crystal & space group & theory & shear modulus [GPa] \\
\hline
Sn$_{49}$Pd$_8$Pt$_7$ & Cmm2, No. 35 & ML-r2SCAN & 26.6 \\
ordered Li$_{0.5}$Na$_{0.5}$SeO$_4$ & C2/m, No. 12 & ML-r2SCAN & 16.8 \\
Mg$_{20}$Bi$_{13}$ & P3, No. 143 & ML-r2SCAN+rVV10 & 15.1 \\
ErScP$_4$O$_{13}$ & Ibam, No. 72 & ML-r2SCAN & 56 \\